Estimates for ideal, clean interfaces

crystal	theory	remark	result
hexagonal zirconium(0001) deposited on trigonal tantalum hemicarbide (01-11)	surrogate r²SCAN+rVV10	-	ideal work of separation (W_sep) 4.4 J/m²
cubic LaPb3(100) deposited on cubic scandium trialuminide (111)	surrogate r²SCAN+rVV10	-	ideal work of separation (W_sep) 1.7 J/m²
tetragonal SrCu2O2(100) deposited on monoclinic ScAl3N4(010) [wurtzite (11-20)]	surrogate r²SCAN+rVV10	-	ideal work of separation (W_sep) 2.3 J/m²
cubic trivanadium silicide (111) deposited on body-centered cubic sodium(111)	surrogate r²SCAN+rVV10	-	ideal work of separation (W_sep) 1.3 J/m²
A15 tungsten(110) deposited on rhombohedral trinickel diselenide (01-12)	surrogate r²SCAN+rVV10	-	ideal work of separation (W_sep) 3.7 J/m²
orthorhombic Ti3B4(001) deposited on rhombohedral nickel(II) sulfide (10-11)	surrogate r²SCAN+rVV10	-	ideal work of separation (W_sep) 3.4 J/m²
I4/mmm Pt2Si(101) on C2/c CaGa4O7(110)	surrogate r²SCAN+rVV10	this method failed a lab check: work of separation	ideal work of separation (W_sep) 1.6 J/m²
Fm-3m K2SiF6(110) on R-3m RbTmO2(10-11)	surrogate r²SCAN+rVV10	-	ideal work of separation (W_sep) 0.3 J/m²
tantalum nitride (11-20) [P-6m2] deposited on cubic copper(I) bromide (110)	surrogate r²SCAN+rVV10	this method failed a lab check: work of separation	ideal work of separation (W_sep) 1.7 J/m²
tetragonal tungsten disilicide (001) deposited on monoclinic niobium diarsenide (001)	surrogate r²SCAN+rVV10	-	ideal work of separation (W_sep) 3.6 J/m²
CrB-type tantalum monoboride (010) deposited on face-centered cubic gold(111)	surrogate r²SCAN+rVV10	-	ideal work of separation (W_sep) 3.8 J/m²
hexagonal manganese telluride (10-10) deposited on cubic potassium hexachloropalladate(IV) (111)	surrogate r²SCAN+rVV10	-	ideal work of separation (W_sep) 0.3 J/m²
perovskite Ti3AlN(110) deposited on monoclinic gallium oxide (100)	surrogate r²SCAN+rVV10	this method failed a lab check: work of separation	ideal work of separation (W_sep) 2.5 J/m²
tetragonal titanium aluminide (110) deposited on B2 PrHg(110)	surrogate r²SCAN+rVV10	-	ideal work of separation (W_sep) 2 J/m²
orthorhombic Pd3Te2(110) deposited on tetragonal Ti4O5(101)	surrogate r²SCAN+rVV10	-	ideal work of separation (W_sep) 3.1 J/m²
F-43m TiNiSn(110) on F-43m AlSb(110)	surrogate r²SCAN+rVV10	-	ideal work of separation (W_sep) 2.4 J/m²
B1 magnesium oxide (100) deposited on cubic calcium selenide (100)	surrogate r²SCAN+rVV10	-	ideal work of separation (W_sep) 0.4 J/m²
P6222 CrSi2(10-10) on Fm-3m PbS(100)	surrogate r²SCAN+rVV10	-	ideal work of separation (W_sep) 1.7 J/m²
hexagonal cadmium(10-10) deposited on orthorhombic YGe(111)	surrogate r²SCAN+rVV10	-	ideal work of separation (W_sep) 1.4 J/m²
I4/mmm ZrH2(112) on Pm-3m FeRh(100)	surrogate r²SCAN+rVV10	-	ideal work of separation (W_sep) 3 J/m²
Al3Sc(111)/rutile-type ruthenium dioxide (101) interface	surrogate r²SCAN+rVV10	this method has passed no lab check, and failed one on pairs that react	separation work 4.2 J/m²
cubic TmMg(110) deposited on hexagonal dysprosium(10-10)	surrogate r²SCAN+rVV10	-	ideal work of separation (W_sep) 1.9 J/m²
Fd-3m La2Hf2O7(110) on R-3c LaAlO3(10-14)	surrogate r²SCAN+rVV10	-	ideal work of separation (W_sep) 1.1 J/m²
1T-PtTe2(0001) deposited on monoclinic zirconium tritelluride (001)	surrogate r²SCAN+rVV10	-	ideal work of separation (W_sep) 0.3 J/m²